Neural-network predictions for possibly hypothetical materials

Sc4Ir2Rh (R-3m) by ML-r2SCAN (remark: probably metallic, and in good metals electrons carry most of the heat) -> theoretical minimum κL 0.763 W/(m·K)
Rb8In7SiAsS18 (Cm) by ML-r2SCAN+rVV10 -> widest gap in the phonon density of states 79 cm⁻¹